Output of a DFT surrogate for real and hypothetical materials.

We ran ML-DFT-r2SCAN on CoCe2Ge2 (space group C2/m, no. 12) and found that its abs((N_↑ − N_↓)/(N_↑ + N_↓)) at EF is 32 %. When Sn2ZnSr2 (space group C2/m, no. 12) is calculated with ML-DFT-r2SCAN, the imaginary dielectric function ε2 (interband only) at 1.5 eV is 18.